Estimates for ideal, clean interfaces

ZnCr2O4(100) deposited on CuCrO2(1-102) by surrogate r2SCAN+rVV10 => work of separation 1.5 J/m²
P-6m2 NbN(10-10) on P63/mmc NiAs(10-10) by surrogate r2SCAN+rVV10 => work of separation 1.3 J/m²
CoSi2(111) deposited on Mo(100) by surrogate r2SCAN+rVV10 => work of separation 4.8 J/m²
LaZn(110) deposited on BeF2(10-11) by surrogate r2SCAN+rVV10 (remark: this method failed a lab check: work of separation) => work of separation 1 J/m²
MoP(0001) deposited on KErTe2(0001) by surrogate r2SCAN+rVV10 (remark: this method failed a lab check: work of separation) => work of separation 0.5 J/m²
P63/mmc Zr(10-10) on Im-3m Ta(100) by surrogate r2SCAN+rVV10 => work of separation 4.2 J/m²
SmSF(001) deposited on AlNbO4(001) by surrogate r2SCAN+rVV10 => work of separation 0.4 J/m²
Sm(0001) deposited on YCu5(10-10) by surrogate r2SCAN+rVV10 => work of separation 2.7 J/m²
ZrTe3(001) deposited on Ba3V2O8(0001) by surrogate r2SCAN+rVV10 (remark: this method failed a lab check: work of separation) => work of separation 0.3 J/m²
Sr(0001) deposited on SnS2(0001) by surrogate r2SCAN+rVV10 (remark: this method failed a lab check: work of separation) => work of separation 1.7 J/m²
Na(110) deposited on NiAs(10-11) by surrogate r2SCAN+rVV10 => work of separation 1.4 J/m²
TiAl(101) on YB6(111) (calcium hexaboride structure) by surrogate r2SCAN+rVV10 (remark: this method has passed no lab check, and failed one on pairs that react) => work of separation 3.1 J/m²
Fm-3m Cu(100) on R-3m RbSmSe2(10-14) by surrogate r2SCAN+rVV10 (remark: this method failed a lab check: work of separation) => work of separation 1 J/m²
WB(001) deposited on Cs2P3(001) by surrogate r2SCAN+rVV10 (remark: this method failed a lab check: work of separation) => work of separation 0.5 J/m²
Fm-3m Rh(111) on P63/mmc Na3As(0001) by surrogate r2SCAN+rVV10 (remark: this method failed a lab check: work of separation) => work of separation 1.5 J/m²
ZrH2(112) deposited on Ca2Sn(100) by surrogate r2SCAN+rVV10 (remark: this method failed a lab check: work of separation) => work of separation 1.7 J/m²
Pm-3m KZnF3(110) on P21/c Ca3WO6(010) by surrogate r2SCAN+rVV10 => work of separation 1.9 J/m²
Rh(001) in contact with NiGe(210) (MnP type) by surrogate r2SCAN+rVV10 (remark: this method has passed no lab check, and failed one on pairs that react) => work of separation 3.8 J/m²
Im-3m Mo(100) on Pm-3m ScPd3(110) by surrogate r2SCAN+rVV10 => work of separation 4.1 J/m²
Ir(100) deposited on CaWO4(001) by surrogate r2SCAN+rVV10 (remark: this method failed a lab check: work of separation) => work of separation 1.1 J/m²
Ni(100) deposited on Pt5Se4(001) by surrogate r2SCAN+rVV10 => work of separation 2.4 J/m²
NiSi(001) deposited on Ni3B(010) by surrogate r2SCAN+rVV10 => work of separation 4.7 J/m²
MgWO4(010) deposited on TlSbTe2(0001) by surrogate r2SCAN+rVV10 => work of separation 0.2 J/m²
P63/mmc Ti(10-10) on I41md TaAs(001) by surrogate r2SCAN+rVV10 => work of separation 4.9 J/m²
AlInAs2(001) [zincblende (100)] deposited on Nb2Se9(010) by surrogate r2SCAN+rVV10 => work of separation 0.6 J/m²
LaCd(100) deposited on Be(0001) by surrogate r2SCAN+rVV10 => work of separation 2.6 J/m²
Re(0001) on Na2O(111) (antifluorite structure) by surrogate r2SCAN+rVV10 (remark: this method failed a lab check: a work of adhesion's change between two substrates) => work of separation 0.6 J/m²
I41/amd Sn(100) on Im-3m V(110) by surrogate r2SCAN+rVV10 => work of separation 3 J/m²
C2/c Nb2O5(100) on R-3 La4Ti3O12(0001) by surrogate r2SCAN+rVV10 => work of separation 1 J/m²
NdCd(100) deposited on HgCdTe2(100) [zincblende (110)] by surrogate r2SCAN+rVV10 (remark: this method failed a lab check: work of separation) => work of separation 2 J/m²
LaZn(110) deposited on LuNiSb(100) by surrogate r2SCAN+rVV10 (remark: this method failed a lab check: work of separation) => work of separation 2 J/m²
Pt3Si(10-1) deposited on SrTiN2(001) by surrogate r2SCAN+rVV10 (remark: this method failed a lab check: work of separation) => work of separation 1.9 J/m²